Surrogate-model predictions

ML-predicted r2SCAN meta-GGA predicts that migration of the Cr interstitial in wurtzite GaN (+1 charge state) has a migration barrier of 1.38 eV. ML-HSE06 hybrid DFT gives the C_i–Sn_Y center in bixbyite Y2O3 a binding energy (positive if they attract) (Sn_Y(+1) + C_i(-1) → Sn_Y–C_i(0)) of 1.23 eV. estimated HSE06 hybrid DFT gives the Vac_Ga–Cu_Ga center in β-Ga2O3 [C2/m] (remark: shallow levels aren't counted) a transition level above valence band (-2/-3) of 2.23 eV. ML-predicted HSE06 hybrid DFT predicts that Pd migration by the interstitial mechanism in GeO2 [P42/mnm] (rutile, charge +2) has a migration barrier of 1.05 eV. surrogate HSE06 hybrid DFT gives the Vac_In–C_O center in bixbyite In2O3 [Ia-3] a binding energy (positive if they attract) (between neutral defects) of 6.47 eV. ML-estimated r2SCAN meta-GGA predicts that migration of the Zr interstitial in zinc blende InP (+2 charge state) has a migration barrier of 1.48 eV. estimated HSE06 hybrid DFT predicts that the W_Zr–S_O center in ordered Hf0.5Zr0.5O2 [Pc] (an ordered alloy) (remark: shallow levels aren't counted) has a transition level above valence band (+6/+4) of 1.23 eV. ML-HSE06 hybrid DFT predicts that interstitial Na next to interstitial Ni in monoclinic HfO2 [P21/c] has a binding energy (positive if they attract) (Na_i(+1) + Ni_i(+1) → Na_i–Ni_i(+2)) of -0.14 eV. ML-HSE06 hybrid DFT gives vanadium at an interstitial site next to a C-on-F substitution in CaF2 [Fm-3m] a binding energy (positive if they attract) (between neutral defects) of 5.46 eV. estimated HSE06 hybrid DFT predicts that the Sn_Ge–Se_Ge center in zinc blende Si0.5Ge0.5 [F-43m] (an ordered alloy) (remark: shallow levels aren't counted) has a transition level above valence band (+2/+1) of 0.69 eV. ML-estimated HSE06 hybrid DFT predicts that As migration by the interstitial mechanism in SrTiO3 [I4/mcm] (tetragonal, charge +3) has a migration barrier of 1.18 eV. ML-estimated HSE06 hybrid DFT predicts that N migration by the vacancy mechanism in ZnS [F-43m] (zinc-blende, on S's site, paired with a vacancy of S, charge 0) has a migration barrier of 2.52 eV. ML-estimated HSE06 hybrid DFT predicts that the Lu_Si–Al_Si center in quartz (SiO2) [P3221] has a binding energy (positive if they attract) (Al_Si(0) + Lu_Si(0) → Al_Si–Lu_Si(0)) of 1 eV. ML-HSE06 hybrid DFT gives the Te_O–Ga_La center in A-type La2O3 (remark: shallow levels aren't counted) a transition level above valence band (+8/+6) of 0.27 eV. ML-HSE06 hybrid DFT gives the Sr_Ga–Na_Ga center in InGaZnO4 [P2/m] (an ordered alloy) a binding energy (positive if they attract) (Na_Ga(0) + Sr_Ga(-1) → Na_Ga–Sr_Ga(-1)) of 0.69 eV. surrogate HSE06 hybrid DFT gives Ag on C's site next to Sn on Si's site in 4H-SiC [P63mc] a binding energy (positive if they attract) (Ag_C(-3) + Sn_Si(0) → Ag_C–Sn_Si(-3)) of -0.07 eV. estimated HSE06 hybrid DFT predicts that Zn on Si's site next to interstitial Cl in diamond cubic Si [Fd-3m] (remark: shallow levels aren't counted) has a transition level above valence band (0/-1) of 0.48 eV. ML-predicted HSE06 hybrid DFT predicts that the Cu_i–Be_La center in rhombohedral perovskite LaAlO3 (remark: shallow levels aren't counted) has a transition level above valence band (+1/0) of 2.55 eV. surrogate HSE06 hybrid DFT predicts that the Ti_C–Mg_C center in diamond (C) has a binding energy (positive if they attract) (Mg_C(+1) + Ti_C(0) → Mg_C–Ti_C(+1)) of 4.23 eV. estimated HSE06 hybrid DFT gives C on O's site next to In on Zr's site in monoclinic ZrO2 [P21/c] (remark: shallow levels aren't counted) a transition level below conduction band (+2/+1) of 2.03 eV. ML-HSE06 hybrid DFT gives the H_i–Y_Si center in sinoite (Si2N2O) (remark: shallow levels aren't counted) a transition level above valence band (0/-2) of 4.87 eV. ML-predicted HSE06 hybrid DFT gives a vacancy of O next to interstitial Na in theta-Al2O3 [C2/m] (remark: shallow levels aren't counted) a transition level above valence band (+1/0) of 5.44 eV. surrogate r2SCAN meta-GGA gives migration of the Cr interstitial in wurtzite ZnO (+1 charge state) a migration barrier of 0.64 eV. surrogate r2SCAN meta-GGA predicts that migration of the I_N–Vac_N pair in rock salt TiN has a migration barrier of 3.7 eV. estimated r2SCAN meta-GGA predicts that migration of the Br interstitial in wurtzite BeO (+1 charge state) has a migration barrier of 1.67 eV. ML-predicted HSE06 hybrid DFT gives the Ga_N–Be_Al center in w-AlN a binding energy (positive if they attract) (Be_Al(-1) + Ga_N(-1) → Be_Al–Ga_N(-2)) of 0.03 eV. estimated HSE06 hybrid DFT predicts that B on Cd's site next to N on Te's site in zinc-blende CdTe [F-43m] has a binding energy (positive if they attract) (B_Cd(+1) + N_Te(-1) → B_Cd–N_Te(0)) of 0.13 eV. surrogate HSE06 hybrid DFT predicts that the Vac_O–Hf_Cu center in cuprite (Cu2O) has a binding energy (positive if they attract) (Hf_Cu(-1) + v_O(0) → Hf_Cu–v_O(-1)) of 0.33 eV. surrogate HSE06 hybrid DFT predicts that the Y_Si–P_Si center in ZrSiO4 [I41/amd] (remark: shallow levels aren't counted) has a transition level above valence band (0/-2) of 5.79 eV. surrogate HSE06 hybrid DFT predicts that the Mn_i–Ga_Mg center in MgO [Fm-3m] (remark: shallow levels aren't counted) has a transition level above valence band (+1/0) of 5.2 eV. surrogate r2SCAN meta-GGA predicts that migration of the In_Ta–Vac_Ta pair in bcc Ta has a migration barrier of 0.95 eV. ML-predicted HSE06 hybrid DFT predicts that the Si_Sb–P_Sb center in GaSb-I has a binding energy (positive if they attract) (P_Sb(0) + Si_Sb(-1) → P_Sb–Si_Sb(-1)) of -0.05 eV.